Estimates, from a fitted model

# ML-estimated band gap [eV]
TlGa5S8 = 3.05
HfS1.17Te0.83 (P-3m1) = 0.88
Cs2TiI2Br4 = 1.27
Ga0.07In1.93S3 (P61) = 2.34
CuBr0.9I0.1 = 2.91
AsCsEr2S7 (C2/c) = 2.47
Tb2Er2HfS8 = 1.59
Li0.5Zn0.5Ge1.53Ga0.47N3 = 3.37
AgV2Ga3O10 = 2.56
Ga0.71In0.29As0.75Sb0.25 = 0.70
ScEuCuS2.5Se0.5 = 1.55
Be2.95Mg0.05Se2 = 2.56
K5SiSb3 = 1.17
NdGa0.96Si0.04O3 = 4.85
CsFeSe2 = 0.99
Ga0.15In0.85Te = 0.52
Cs2TeF6 (Fm-3m) = 5.05
Ag2Hg2.9Cd0.1S4 = 1.66
SrHf0.25Ti0.75O3 = 3.29
K3WClO4 = 5.14
Ba0.12TiPb0.88O3 = 3.58
K2Hg3Sn0.8Mn1.2S8 = 2.20
KBeAs = 1.64
K2PdBr6 = 1.60